Surrogate-model predictions

Q: What does estimated r2SCAN+rVV10 give for rhombohedral LiPb(11-20) deposited on trigonal TiSe<sub>2</sub>(0001)?
A: The W<sub>sep</sub> is 0.81 J/m².

Q: What does estimated r2SCAN+rVV10 give for R-3m Ge4As2Te7(0001) on F-43m CdS(111)B?
A: The W<sub>sep</sub> is 0.39 J/m².

Task: estimate the estimated r2SCAN+rVV10 result for a Tl(0001)/LaPO<sub>4</sub>(010) stack (remark: this method failed a lab check: a work of adhesion's change between two substrates).
Answer: W<sub>sep</sub> 0.39 J/m²

Task: estimate the estimated r2SCAN+rVV10 result for P-6m2 NbN(10-11) on I4/mcm Ni2B(101).
Answer: W<sub>sep</sub> 4.06 J/m²

Task: estimate the estimated r2SCAN+rVV10 result for I41/amd YVO4(110) on R-3m Tl2O(0001).
Answer: W<sub>sep</sub> 0.35 J/m²

Q: What does estimated r2SCAN+rVV10 give for β-W(110) deposited on tetragonal Ta<sub>5</sub>Si<sub>3</sub>(110)?
A: The W<sub>sep</sub> is 6.06 J/m².

Q: What does estimated r2SCAN+rVV10 give for Fm-3m PbSe(100) on R-3 CaSnF6(11-20)?
A: The W<sub>sep</sub> is 0.43 J/m².

Task: estimate the estimated r2SCAN+rVV10 result for Pnma SrSnO3(010) on Fm-3m PbS(100).
Answer: W<sub>sep</sub> 1.8 J/m²

Task: estimate the estimated r2SCAN+rVV10 result for monoclinic Pd<sub>5</sub>B<sub>2</sub>(201) deposited on orthorhombic TaNi<sub>3</sub>(100).
Answer: W<sub>sep</sub> 3.89 J/m²

Q: What does estimated r2SCAN+rVV10 give for Fd-3m YIr2(111) on Im-3m W(110)?
A: The W<sub>sep</sub> is 4.38 J/m².

Q: What does estimated r2SCAN+rVV10 give for C2/m Ga2O3(100) on P-3m1 MgBe2N2(10-11)?
A: The W<sub>sep</sub> is 1.59 J/m².

Task: estimate the estimated r2SCAN+rVV10 result for hexagonal TaS<sub>2</sub>(0001) deposited on orthorhombic Bi<sub>2</sub>TeO<sub>6</sub>(010) (remark: this method failed a lab check: work of separation).
Answer: W<sub>sep</sub> 0.35 J/m²

Task: estimate the estimated r2SCAN+rVV10 result for orthorhombic AgCuS(001) deposited on orthorhombic La<sub>3</sub>TaO<sub>7</sub>(110).
Answer: W<sub>sep</sub> 1.24 J/m²

Q: What does estimated r2SCAN+rVV10 give for Pm-3n V3Si(110) on F-43m CuI(110) (remark: this method failed a lab check: work of separation)?
A: The W<sub>sep</sub> is 2.18 J/m².

Task: estimate the estimated r2SCAN+rVV10 result for hexagonal Nb<sub>2</sub>GaC(0001) deposited on hexagonal PtSb(10-10).
Answer: W<sub>sep</sub> 3.27 J/m²

Task: estimate the estimated r2SCAN+rVV10 result for a Pb(001)/W<sub>2</sub>B(101) stack (remark: this method has passed no lab check, and failed one on pairs that react).
Answer: W<sub>sep</sub> 2.19 J/m²

Q: What does estimated r2SCAN+rVV10 give for P213 PdGa(100) on I4/mmm HfH2(112)?
A: The W<sub>sep</sub> is 2.72 J/m².

Task: estimate the estimated r2SCAN+rVV10 result for hexagonal NiSb(0001) deposited on cubic ZrC(100).
Answer: W<sub>sep</sub> 3.02 J/m²

Q: What does estimated r2SCAN+rVV10 give for cubic KZnF<sub>3</sub>(110) deposited on rhombohedral RbDyS<sub>2</sub>(10-14)?
A: The W<sub>sep</sub> is 0.74 J/m².

Task: estimate the estimated r2SCAN+rVV10 result for Pm-3m TmMg(100) on Pmc21 AlGaN2(110) [wurtzite (10-10)] (remark: this method failed a lab check: work of separation).
Answer: W<sub>sep</sub> 2.97 J/m²

Q: What does estimated r2SCAN+rVV10 give for α-W(111) deposited on cubic GaP(100) (remark: this method failed a lab check: work of separation)?
A: The W<sub>sep</sub> is 3.65 J/m².

Q: What does estimated r2SCAN+rVV10 give for a Fe(110)/RhSi(001) stack (remark: this method has passed no lab check, and failed one on pairs that react)?
A: The W<sub>sep</sub> is 3.73 J/m².

Q: What does estimated r2SCAN+rVV10 give for tetragonal NbTe<sub>4</sub>(111) deposited on cubic SiC<sub>2</sub>N<sub>4</sub>(111) (remark: this method failed a lab check: work of separation)?
A: The W<sub>sep</sub> is 0.78 J/m².

Task: estimate the estimated r2SCAN+rVV10 result for P4/mmm MnIr(110) on Pm-3m MgAu(110).
Answer: W<sub>sep</sub> 3.03 J/m²